Note: every value here is a machine-learned estimate of the named method's result; none was calculated or measured. Some random noise has been added.

With the ML-predicted HSE06 hybrid DFT functional, the binding energy Eb (neutral pair from neutral constituents, positive = bound) for a Na_Ge-B_Ge pair in zinc-blende Si0.5Ge0.5 (ordered alloy) works out to 0.6 eV.
The E_b (neutral defects, energy released on pairing) that ML-predicted HSE06 hybrid DFT assigns to a defect pair of a P-for-C substitution and interstitial Nb in 4H-carborundum is 1.18 eV.
For the Ta(110)/tetragonal zirconia-structured ZrO2(101) interface with fluorine impurities at 1.0e15 cm⁻² (remark: not checked against measurements), the ML-predicted r2SCAN meta-GGA interfacial work of separation is about 0.9 J m⁻².
Method: ML-predicted r2SCAN+rVV10; property: film-substrate work of separation (including relaxation, with the impurity remaining on the surface where it is more stable); structure: an overlayer of Sb(0001) on La2O3(0001) with sulfur at 1.86 monolayer coverage at the buried interface (remark: this method failed a lab check: a work of adhesion's change between two substrates); value: 0.3 J m⁻².
As for a vacancy–W defect pair (V_{Ge}–W_{i}) in zinc-blende Si0.5Ge0.5 (F-43m, ordered alloy structure), the binding energy (positive if they attract) (between neutral defects) with ML-predicted HSE06 hybrid DFT comes out at 2.4 eV.
Method: ML-predicted r2SCAN+rVV10; property: work of separation after relaxation; structure: Cr(110)/B-terminated ScB2(11-21) with 7.2 atoms/nm² of oxygen between film and substrate (remark: this method has passed no lab check, and failed one on pairs that react); value: 2.6 J m⁻².
The value we adopt for the ML-predicted r2SCAN meta-GGA segregation energy (energy change on moving the dopant from inside the semiconductor to its most stable interface site) of interstitial chromium at the interface of LaGe on Si(111) (remark: an idealized interface) is about -1.1 eV.
Question: For a single scandium interstitial bound to the Mg2V complex in diamond cubic Si (Fd-3m) (remark: all defects neutral), what is the interstitial trapping energy in ML-predicted HSE06 hybrid DFT? Answer: 2.9 eV.
The E_bind for neutral defects (> 0 is attractive) for the vanadium interstitial next to a C-on-Se substitution in 2H-WSe2 (P6_3/mmc), according to ML-predicted HSE06 hybrid DFT, is 3.11 eV.
The table lists the ML-predicted HSE06 hybrid DFT association energy (neutral defects, positive if bound) for the Fᵢ–Be_Si pair in diamond cubic silicon as 1.9 eV.
Here the pair binding energy (positive means attraction) for neutral defects for a complex of an Y substitutional and an As substitutional in Si is given by ML-predicted HSE06 hybrid DFT as 2.26 eV.
The short answer is that the ML-predicted r2SCAN meta-GGA relaxed separation work (lower of the values for leaving the impurity on the film or on the substrate) for a layer of Al3Sc(111) on a substrate of 4H-structured SiC(11-20) with fluorine at 1/2 monolayer coverage sandwiched between them (remark: not checked against measurements) is 1.3 J m⁻².
Within ML-predicted HSE06 hybrid DFT, the association energy (isolated defects minus complex) for neutral pair from neutral constituents for a Re–Ta defect pair (Re_B–Taᵢ) in c-BN comes to 3.1 eV.
The relaxed separation work that ML-predicted r2SCAN+rVV10 assigns to the W(110)/NaF(001) junction incorporating 1/4 ML of chlorine (remark: this method failed a lab check: a work of adhesion's change between two substrates) is 0.44 J m⁻².
